# Properties predicted by machine learning for known or invented materials (not first-principles results)

With ML-r²SCAN, we obtain for monoclinic C<sub>19</sub>H<sub>15</sub>P<sub>3</sub>OMn (P2<sub>1</sub>, No. 4) an E<sub>g</sub> (r2SCAN, no SOC) of 2.5 eV.